ML-r²SCAN predicts that Sr2PdNiSn4 (Amm2) has a θD of 227 K. ML-r²SCAN gives MgIn3Ga2Cu2Rh (P-62m) a θD of 251 K. ML-r²SCAN predicts that Nb2CrCo2As2P4 (Pnma) has a θD of 535 K. ML-r²SCAN gives EuPdSb (Amm2) a θD of 210 K. ML-r²SCAN predicts that La2Co3Si5Pt4 (Ibam) has a θD of 362 K. ML-r²SCAN gives Cs4CoRu3Pd4 (P-4m2) a θD of 134 K. ML-r²SCAN+rVV10 gives La12Sn2Se6SO3 (Ima2) a θD of 263 K. ML-r²SCAN gives ZrZnCuSi2 (I-4m2) a θD of 438 K. ML-r²SCAN+U gives In2Bi3Mo3O16 (P31m) a θD of 332 K. ML-r²SCAN gives Mg2TaNb2Zn4N9 (Cmc2_1) a θD of 468 K. ML-r²SCAN gives BaRaCu2O4 (P-3m1) a θD of 216 K. ML-r²SCAN predicts that Y5ScSe4 (I4/m) has a θD of 307 K. ML-r²SCAN predicts that MnFe2B (P4_2/n) has a θD of 575 K. ML-r²SCAN+rVV10 gives Y6ScO8 (Pmc21) a θD of 496 K. ML-r²SCAN gives CaPb2O2Br2 (P4/mbm) a θD of 186 K. ML-r²SCAN gives Mn8Cr4SiSn3C4 (Pnma) a θD of 444 K. ML-r²SCAN gives YMg3Rh (Cmcm) a θD of 284 K. ML-r²SCAN predicts that Th8Rh5N12 (C2/m) has a θD of 357 K. ML-r²SCAN gives CaCrRuP2 (I-4m2) a θD of 488 K. ML-r²SCAN+U gives Bi2MnNiO6 (R3) a θD of 385 K. ML-r²SCAN predicts that Sc2MgAl (P4/mmm) has a θD of 468 K. ML-r²SCAN gives Ba5Ir19P12 (P-62m) a θD of 297 K. ML-r²SCAN gives Mg4Pd3Cu (P4/mmm) a θD of 307 K. ML-r²SCAN predicts that Al3Ga (Pmmn) has a θD of 338 K.